amorphous (P2O5)0.852(SrO)0.148
functional: ML-r2SCAN with HSE06's shift
remark: a learned potential made the glass; this method failed a lab check
estimated Tauc gap: 7.26 eV

amorphous Sc0.4Al0.38Hf0.22O0.71N0.6
functional: ML-r2SCAN with HSE06's shift
remark: a learned potential made the glass; this method failed a lab check
estimated Tauc gap: 3.71 eV

amorphous Sc31Sb12Te57 (at.%)
functional: ML-r2SCAN with HSE06's shift
remark: a learned potential made the glass; this method failed a lab check
estimated Tauc gap: 1.28 eV

amorphous Te90Se10
functional: ML-r2SCAN with HSE06's shift
remark: a learned potential made the glass; this method failed a lab check
estimated Tauc gap: 0.49 eV